Mg2CaMnC2H2 in Pmmm / ML-r2SCAN meta-GGA / formation energy -0.1 eV per atom
BaSe6 in P21/m / ML-HSE06 hybrid DFT / predicted electronic band gap 1.3 eV
Al2PdRu in R3m / ML-r2SCAN meta-GGA / bulk modulus B_0 190 GPa
amorphous Ta50Ni40Ti10 / ML-r2SCAN meta-GGA (remark: a learned potential made the glass) / gravimetric density 13.2 g cm⁻³
In0.0625Al0.75Ga0.1875Sb/Hg0.0625Cd0.75Mg0.1875Se heterojunction grown on GaSb(110) / ML-HSE06+SOC (remark: this method failed a lab check) / barrier height for holes going from In0.0625Al0.75Ga0.1875Sb to Hg0.0625Cd0.75Mg0.1875Se 1.4 eV
mercury selenide in P3221, substitutional Pm impurity at the Hg site (PmHg), optimal growth conditions for forming the defect / ML-r2SCAN+rVV10 with HSE06 band edges (remark: further charges may be stable) / defect formation energy with E_F halfway between the VBM and CBM 0.9 eV
InZnAgTe3 in Cm, substitutional Al impurity at the Zn site (AlZn), optimal growth conditions for forming the defect / ML-r2SCAN+rVV10 with HSE06 band edges (remark: further charges may be stable) / defect formation energy with E_F halfway between the VBM and CBM 0.4 eV
Ga2AsP in P-4m2, substitutional Ca impurity at the Ga site (CaGa) / ML-r2SCAN with HSE06 band edges (remark: further charges may be stable) / transition level ε(-/0) measured from the VBM 0.1 eV
CrZr2Si2 in C2/m, Si interstitial migration, path: the easiest / ML-r2SCAN on a learned potential's paths / diffusion barrier 1.5 eV
Ga8VAl6Mn8 in I4mm / ML-r2SCAN meta-GGA / predicted electronic band gap 0.0 eV
ZnAg2GeTeS3 in P21, temperature: 300 K / ML-r2SCAN meta-GGA / isotopically pure lattice thermal conductivity 0.6 W/m·K
Sr2SbF in P42/mmc / ML-r2SCAN meta-GGA / m_e* 0.3 m0
Rb2CaCdAs2 in P-4m2 / ML-r2SCAN+rVV10 / m_e* 0.16 m0
BiScO3 in C2/c, Cl on O's site, in the growth that favours it most / ML-r2SCAN with HSE06 band edges (remark: further charges may be stable) / defect formation energy with E_F halfway between the VBM and CBM 1.8 eV
Ni(111) on MgAl2O4(001) (spinel structure) / ML-r2SCAN+rVV10 with HSE06 band edges / n-type barrier height 3.3 eV
CrS2 in Pa-3 / ML-r2SCAN meta-GGA / bulk modulus B_0 95 GPa